{"compound": "Si0.4375Ge0.5625/Si0.5625Ge0.4375 on Ge(110)", "method": "ML-HSE06 with spin–orbit coupling", "remark": "this method failed a lab check", "conduction band discontinuity ΔEc (positive if higher in Si0.5625Ge0.4375) [eV]": -0.08}
{"compound": "Au/Si0.875Ge0.0625Sn0.0625 heterojunction, (001) orientation, at the in-plane lattice constant of Si0.3125Ge0.6875", "method": "ML-HSE06 with spin–orbit coupling", "remark": "this method failed a lab check", "conduction band discontinuity ΔEc (positive if higher in Si0.875Ge0.0625Sn0.0625) [eV]": -0.18}
{"compound": "GeSn (Sn fraction 0.0625)/SiGe (Ge fraction 0.53125) heterojunction, (001) orientation, at the in-plane lattice constant of GaAs", "method": "ML-HSE06 with spin–orbit coupling", "remark": "this method failed a lab check", "conduction band discontinuity ΔEc (positive if higher in Si0.46875Ge0.53125) [eV]": -0.18}
{"compound": "ZnSeTe (Te fraction 0.0625)/In0.1875Al0.8125As0.4375P0.5625 heterojunction, (001) orientation, at the in-plane lattice constant of Ge", "method": "ML-HSE06 with spin–orbit coupling", "remark": "this method failed a lab check", "conduction band discontinuity ΔEc (positive if higher in In0.1875Al0.8125As0.4375P0.5625) [eV]": 0.01}
{"compound": "In0.9375Ga0.0625As0.5625P0.4375/MgSeTe (Te fraction 0.0625) heterojunction, (001) orientation, at the in-plane lattice constant of InAs", "method": "ML-HSE06 with spin–orbit coupling", "remark": "this method failed a lab check", "conduction band discontinuity ΔEc (positive if higher in MgSe0.9375Te0.0625) [eV]": 1.17}
{"compound": "ZnCdS (Zn fraction 0.6875)/AlP heterojunction, (001) orientation, at the in-plane lattice constant of GaAs", "method": "ML-HSE06 with spin–orbit coupling", "remark": "this method failed a lab check", "conduction band discontinuity ΔEc (positive if higher in AlP) [eV]": -0.08}
{"compound": "Al0.0625Ga0.9375As0.4375Sb0.5625/InAlAs (In fraction 0.25) heterojunction, (110) orientation, at the in-plane lattice constant of InP", "method": "ML-HSE06 with spin–orbit coupling", "remark": "this method failed a lab check", "conduction band discontinuity ΔEc (positive if higher in In0.25Al0.75As) [eV]": 0.18}
{"compound": "InGaP (In fraction 0.0625)/AlP heterojunction, (001) orientation, at the in-plane lattice constant of AlAs0.375Sb0.625", "method": "ML-HSE06 with spin–orbit coupling", "remark": "this method failed a lab check", "conduction band discontinuity ΔEc (positive if higher in AlP) [eV]": -0.04}